Calculated results with some random noise added

Interstitial As diffusion in GaP (F-43m) (zinc-blende, charge +1) was studied in approximate HSE06, where its long-range migration barrier (in all three dimensions) equals 0.86 eV.